Crystal & Symmetry & System & Functional & Remark & Result \\
\hline
MoB$_{2}$ (01$\bar{1}$2) on BaSnO$_{3}$ (110), fit 2 & - & - & ML-r2SCAN+rVV10 with HSE06 band edges & this method failed a lab check & electron barrier -0.5 eV \\
Sr$_{3}$RhTi$_{2}$O$_{9}$ & P$\bar{3}$m1, no. 164 & - & ML-r2SCAN meta-GGA & - & estimated band gap 0.0 eV \\
PtPd$_{5}$Ge & P4/mmm, no. 123 & - & ML-r2SCAN meta-GGA & - & plasma frequency 5.1 eV \\
Ti$_{2}$RhIrAs$_{2}$ & Pm, no. 6 & S replacing As ($\mathrm{S_{As}}$) & ML-r2SCAN with HSE06 band edges & further charges may be stable & transition level above valence band (+1/0) 1.6 eV \\
Zn (0001) on top of rock salt-structured BaO (001) & - & - & ML-r2SCAN+rVV10 & this method failed a lab check & work of separation 0.8 J/m² \\
Al0.4375Ga0.5625As0.25Sb0.75/GaAs0.4375Sb0.5625 on GaSb(001) & - & - & ML-HSE06 + spin-orbit coupling & this method failed a lab check & electron barrier from the first layer into the second -0.6 eV \\
Rh$_{2}$Ge on Ge (110) & - & - & ML-r2SCAN with HSE06 band edges & this method failed a lab check & electron barrier 0.6 eV \\
SrDyCuTe3 & Cmcm & Cu migration by the vacancy mechanism, charge: 1, path: the easiest & ML-r2SCAN+rVV10 on a learned potential's paths & - & migration barrier 1.2 eV \\
IrSn on AlGaN$_{2}$ (10$\bar{1}$0) & - & - & ML-r2SCAN with HSE06 band edges & this method failed a lab check & electron barrier 2.2 eV \\
Cs$_{2}$Nb$_{3}$As$_{3}$O$_{14}$ & P2$_{1}$/m, no. 11 & calculated at 300 K & ML-r2SCAN meta-GGA & - & isotopically pure lattice thermal conductivity 1.2 W/(m K) \\
HgCd$_{4}$O$_{5}$ & C2/m, no. 12 & - & ML-DFT (PBEsol) & - & phonon-limited resistivity at 300 K 52 μΩ cm \\
Cs2CdSn2H12N8 & Cmm2 & - & ML-r2SCAN meta-GGA & without LO-TO splitting & highest zone-center phonon frequency 3646 cm-1 \\
Sr2AlNbO6 & P4/mmm & - & ML-r2SCAN meta-GGA & - & hole mass 1.5 m_e \\
two-layer V$_{2}$AgS$_{4}$ slab & - & - & ML-r2SCAN+rVV10 & this method failed a lab check & work of separation 0.44 J/m² \\
CdTiO$_{3}$ & R3c, no. 161 & In replacing Cd ($\mathrm{In_{Cd}}$) & ML-r2SCAN with HSE06 band edges & further charges may be stable & transition level above valence band (+1/0) 3.6 eV \\
CsUIrO6 & Imma & - & ML-r2SCAN meta-GGA & - & bulk modulus 113 GPa \\